| formula | space group | system | theory | remark | result |
|---|---|---|---|---|---|
| Al4Sb3As | I-42m | (102) face | an ML model of the study of adsorption in HSE06+D4 (starting from r2SCAN's structures) | - | adsorption energy ΔE_H calculated with HSE06+D4 0.49 eV |
| amorphous Zn66Ti34 oxide | - | - | ML-r2SCAN+rVV10 | a learned potential made the glass | formation energy per atom (E_form) -2.33 eV atom⁻¹ |
| amorphous Ta0.78La0.12B0.1OxNy (N/(N+O) = 0.5) | - | - | ML-r2SCAN+rVV10 | a learned potential made the glass | Young's modulus of elasticity 126 GPa |
| Ti5AuBe4 | R-3m | - | ML-GGA-PBEsol | - | resistivity ρ at 300 K 55 μΩ·cm |
| PdSb2/AlSb (001) contact | - | - | ML-r²SCAN | - | interface energy 0.73 J m-2 |
| BiPS4 | I41/a | - | ML-DD-RSH-CAM with spin-orbit coupling | - | predicted electronic band gap 2.13 eV |
| Sr24CeHf5O36 | P-3 | - | ML-HSE06 | - | ε_inf 3.28 |
| crystalline Nb3W on an a-SiO2 substrate | - | - | ML-r²SCAN | a learned potential made the glass; this method failed a lab check | WF_eff 4.01 eV |
| GaN/In0.125Al0.375Ga0.5N heterojunction, coherently strained to (0001)-oriented In0.0625Ga0.9375N | - | - | ML-HSE06 with spin–orbit coupling | this method failed a lab check | valence-band edge of the first layer above that of the second layer 0.13 eV |
| a-SiO2/a-HfO2 interface with Ce–Y oxide interlayer (cation ratio 75:25) | - | - | ML-r²SCAN | a learned potential made the glass; this method failed a lab check; the HfO2 is largely crystalline | threshold voltage shift -0.459 V |
| Sc5Cr2Mn7 | Cmmm | - | ML-r²SCAN | - | G-modulus 48.1 GPa |
| Cu5Cr3In2O10 | C2221 | - | ML-r²SCAN | - | predicted electronic band gap 1.22 eV |
| Ti6V18GeAs3 | P63/m | - | ML-r²SCAN | - | predicted electronic band gap 0.00 eV |
| amorphous Ni50Mo31Ta19 | - | - | ML-r²SCAN | a learned potential made the glass; the modulus is about 15% above a fully relaxed glass's | Young's modulus of elasticity 157 GPa |
| BaRhZn2 | Cmcm | - | ML-r²SCAN | - | bare plasma frequency ω_pl 3.80 eV |
| Fm-3m TaC(100) on P63/mmc V2AlC(0001), fit 2 | - | - | ML-r2SCAN+rVV10 | this method failed a lab check | W_sep 4.12 J m-2 |
| Na2AlInSi6Sn5 | P1 | at 300 K | ML-r²SCAN | - | isotopically pure lattice thermal conductivity 1.67 W/(m·K) |
| Al0.1875Ga0.8125Sb/GaAs heterojunction, coherently strained to (001)-oriented InP | - | - | ML-HSE06 with spin–orbit coupling | this method failed a lab check | conduction-band edge of the second layer above that of the first layer -0.67 eV |
| Be2Ge2SbP3 | C2 | Ge vacancy | ML-HSE06 | further charges may be stable | (1+/0) CTL above the VBM 0.14 eV |
| amorphous In50Ge31H19 oxide | - | - | ML-r2SCAN with HSE06's shift | a learned potential made the glass; this method failed a lab check | predicted optical gap E_opt from Tauc extrapolation 2.78 eV |
| La2Bi4O9 | P21/c | - | ML-r²SCAN | - | m_e* 1.00 mₑ |
| monolayer HfSe2 in contact with NiSi2 (111) | - | - | ML-r2SCAN+rVV10 | - | energy per unit area to separate the interface into unrelaxed slabs 0.58 J m-2 |
| monoclinic As2Te3 (001)/trigonal SiO2 (01-11) | - | - | ML-r2SCAN+rVV10 | this method failed a lab check | W_sep 0.51 J m-2 |
| ScWN3 | R3c | W_N | ML-HSE06 | further charges may be stable | (1+/0) CTL above the VBM 2.40 eV |
| Ta2Ge4ZnSn | P4/mmm | (100) face | ML-r²SCAN | - | E_surf 0.87 J m-2 |
| Cu8SnGe3Au24 | P3m1 | (01-11) face | ML-r²SCAN | - | E_surf 0.84 J m-2 |
| GaN channel with an a-Sn0.8La0.2O1.38P0.35 dielectric | - | - | ML-r2SCAN with hybrid band edges | a learned potential made the glass; this method failed a lab check | conduction-band offset ΔE_c (insulator relative to the semiconductor) 0.85 eV |
| Ca3B2N4 | Pnnm | H_i, at the chemical potential limit most favorable to the defect | ML-r2SCAN with HSE06 band edges | further charges may be stable | formation energy (E_F = E_g/2) 0.93 eV |
| a-P2O5-Li2O (molar ratio 52:48) | - | - | ML-r2SCAN+rVV10 | a learned potential made the glass | Young's modulus of elasticity 54 GPa |
| PtIr2Te6 | P-6 | (10-10) surface | ML-r2SCAN+rVV10 | - | work function Φ 4.86 eV |
| Cd3Ti on an a-Al2O3 substrate, with 4.5 O/nm² at the interface | - | - | ML-r²SCAN | a learned potential made the glass | work per unit area to separate the interface without relaxation 2.53 J m-2 |
| SrHI | P4/nmm | Va_Sr^{0}, Sr-rich conditions | ML-r2SCAN+rVV10 | - | E_f 6.25 eV |